Surrogate-model predictions for possibly hypothetical materials (not first-principles results).

crystal, space group, case, method, remark, result
Sr7Pb2B2N4, Fmmm, -, ML-r2SCAN+rVV10, -, shear modulus 27.8 GPa
HgS4Sc2, No. 12, -, ML-r2SCAN+rVV10, -, mean electron effective mass 0.69 electron masses
melt-quenched amorphous aluminum tin oxide (Al0.66Sn0.34O1.67), -, -, ML-r2SCAN+rVV10, a learned potential made the glass, Young's modulus 155 GPa
Ni6SiTi, No. 123, (001) face, ML-RPBE, -, adsorption energy of S by RPBE -2.48 eV
ordered Ga0.5Al0.5F3, No. 148, magnesium atom occupying a gallium lattice site, ML-DD-RSH-CAM, further charges may be stable, transition level above valence band (0/-1) 4.39 eV
H29C24Br3N8, No. 2, "neutral hydrogen monovacancy, H-rich", ML-r2SCAN, -, formation energy 1.53 eV
YSCl, Pmmn, -, ML-HSE06, -, predicted band gap 3.89 eV
C14H15ClO2, No. 4, (30-1) face, an ML model of the study of adsorption in HSE06 (starting from r2SCAN's structures), -, adsorption energy of H by HSE06 0.54 eV
Co2PdSc3, No. 65, -, ML-r2SCAN, -, formation energy -0.51 eV per atom
Zr3NiN, Cmcm, -, ML-r2SCAN+rVV10, -, formation energy -1.08 eV per atom
ordered BaMg0.75Cd0.25SeS, No. 160, -, ML-HSE06, -, predicted band gap 2.71 eV
BiLiSe2, No. 15, carriers: electrons, "ML-HSE06 with spin-orbit coupling where it matters, over all directions", -, mean electron effective mass 0.196 electron masses
Ba2Pd5Sb, No. 186, -, ML-r2SCAN, -, shear modulus 22.3 GPa
P4/mmm NbRu(111) on R-3m GeSb2Te4(0001), -, -, ML-r2SCAN+rVV10 with HSE06 band edges, this method failed a lab check, electron barrier 0.07 eV
Os(0001) bonded to PbF2(110), -, -, ML-r2SCAN+rVV10, this method failed a lab check, work of separation 0.75 J/m²
two-layer TaNiTe5 slab, -, -, ML-r2SCAN+rVV10, this method failed a lab check, work of separation 0.347 J/m²
AlCaGa2LaO7, No. 123, -, ML-r2SCAN, -, electronic permittivity 4.02
NaBiNiWO6, Pc, "(010) surface, from the bulk band edges", ML-HSE06, -, ionization potential 7.22 eV
ordered SiTe1.4Se0.6, No. 74, temperature: 300, ML-r2SCAN, -, mean lattice thermal conductivity with one isotope of each element at 300 K by the Boltzmann equation in r2SCAN 0.84 W/(m K)
Ge4Lu3Mn7Nb12Zr2, No. 12, (100) face, ML-RPBE, -, adsorption energy of N by RPBE -2.14 eV
Cu3S4Sn, No. 31, -, ML-HSEsol, -, predicted band gap 0.00 eV
Cs3NbSe4, No. 62, -, ML-r2SCAN+rVV10, -, mean electron effective mass 2.57 electron masses
NaBaPS4, P21/m, -, ML-r2SCAN+rVV10, -, mean electron effective mass 0.79 electron masses
film of Y5Si3 on InGaAs2(001), -, -, ML-r2SCAN with HSE06 band edges, this method failed a lab check, electron barrier -0.33 eV